Estimates only: a machine-learned model predicted what each named method would give, and no value below is a calculation or measurement. Some random noise has been added.

The ML-r2SCAN best-site segregation energy (interface minus semiconductor interior) for Ru at an interstitial site at the plane of contact between amorphous Mg0.8Al0.2O1.1 and Si(001) (remark: an idealized interface; a learned potential made the glass) is -0.6 eV.
Based on ML-r2SCAN, the segregation energy per atom (most stable interface position minus a position inside the semiconductor) for the Te_Ge substitutional defect at the interface of Ti2Ga3 on Ge(111) (remark: an idealized interface) is estimated at about -1.8 eV.
With ML-r2SCAN, the segregation energy (best interface site versus semiconductor bulk, negative values favour pile-up) for an interstitial Al atom where NiSb (NiAs type) meets Si(001) (remark: an idealized interface) is -2.6 eV.
The value we adopt for the ML-r2SCAN energy of segregation (dopant at the optimal interface site minus dopant in the semiconductor) of the Hf (hcp)/Si(110) interface with interstitial Na (remark: an idealized interface) is about -1.41 eV.
The ML-r2SCAN number for the dopant segregation energy of a substitutional Bi atom at the junction of Rh and Ge(001) (remark: an idealized interface) is -1.6 eV.
Turning to one Nb atom in an interstitial position where PtGe meets Si(111) (remark: an idealized interface), the ML-r2SCAN segregation energy (dopant energy at the best interface site minus that inside the semiconductor) amounts to about -1.7 eV.
The ML-r2SCAN data give the best-site segregation energy (interface minus semiconductor interior) for the Na interstitial at an interface site in the HfGe/Si(111) stack (remark: an idealized interface) as about -0.2 eV.
For reference, the ML-r2SCAN best-site segregation energy for the Ag interstitial at the SiGe3(001) face beneath a layer of amorphous Ta0.8Zr0.2O2.4 (remark: an idealized interface; a learned potential made the glass) is -1.7 eV.
Density functional theory with ML-r2SCAN puts the segregation energy for W at an interstitial site in the interfacial region of Ru2Si/Ge(110) (remark: an idealized interface) at about -3.17 eV.
Estimated bulk-to-interface segregation energy for the Hf interstitial at the Si(110) face beneath a layer of TaGe2 (remark: an idealized interface) (ML-r2SCAN): -3.2 eV.
Here the segregation energy (minimum dopant energy over interface sites minus its energy within the semiconductor) for an interstitial Cr atom located at the Si(001)/TiRu boundary (remark: an idealized interface) is given by ML-r2SCAN as -2.4 eV.
Going by ML-r2SCAN, the dopant segregation energy (best interface site relative to the semiconductor interior, negative if the interface is preferred) for Bi on the Si sublattice at the YIr/Si(001) interface (remark: an idealized interface) should be -1.20 eV.
At the ML-r2SCAN level, the segregation energy for the Au_i defect at the boundary between Si(111) and a film of LaH2 (relaxed from COD 1538926) (remark: an idealized interface) is -1.6 eV.
ML-r2SCAN predicts the dopant segregation energy (best interface site relative to the semiconductor interior, negative if the interface is preferred) for Li at an interstitial site located at the Si(001)/amorphous HfSiO4 boundary (remark: an idealized interface; a learned potential made the glass) to be -2.0 eV.
Within ML-r2SCAN, the dopant segregation energy (positive if the dopant prefers the semiconductor interior to every interface site) for a single F interstitial at an interface site in the C49-TiSi2 (C49)/Ge(110) stack (remark: an idealized interface) comes to -2.18 eV.
Estimated dopant segregation energy (best interface site relative to the semiconductor interior, negative if the interface is preferred) for the Ta interstitial at the boundary between Si(110) and a film of Ti2Pd (remark: an idealized interface) (ML-r2SCAN): -3.13 eV.
The entry for B occupying one Ge site in the interfacial region of Pt3Si/Ge(111) (remark: an idealized interface) records the ML-r2SCAN dopant segregation energy (best interface site relative to the semiconductor interior, negative if the interface is preferred) as -0.3 eV.
At the ML-r2SCAN level, the segregation energy (dopant energy at the best interface site minus that inside the semiconductor) for interstitial Zr where Ta (bcc) meets Ge(001) (remark: an idealized interface) is about -2.36 eV.
